Surrogate-model predictions

We ran ML-predicted r2SCAN+rVV10 on the Cu(111) (Fm3̄m)/TaNi₂(001) (I4/mmm) interface and found that its work of separation is 3.87 J/m².